# Learned estimates of DFT results for known or invented materials (not simulated directly)

Within ML-r2SCAN+rVV10, a (100)-oriented surface of Ca2In2SnS7 [P2_1/m] is found to have an IP of 6.2 eV.
Within ML-r2SCAN, the (0001) surface of Na3LiPb2S4 [P-3] is found to have an IP of 3.9 eV.
A (114)-oriented surface of Sr4SbCl5 [Immm] was studied in ML-r2SCAN, where its IP equals 3.9 eV.
Within ML-r2SCAN+rVV10, the (10-11) surface of LiBe4P3 [R-3m] is found to have an IP of 4.0 eV.